Surrogate-model predictions

Q: What does surrogate hybrid DFT (HSE06) give for the copper–cobalt complex (Cuᵢ–Coᵢ) in β-Ga₂O₃ in C2/m (remark: shallow levels aren't counted)?
A: The charge-state transition level (2+/3+) referenced to the VBM is 2.1 eV.

Q: What does surrogate DFT (r2SCAN) give for interstitial aluminum (Alᵢ) diffusion in anatase TiO₂ in I4₁/amd (charge state +1)?
A: The migration barrier is 1.33 eV.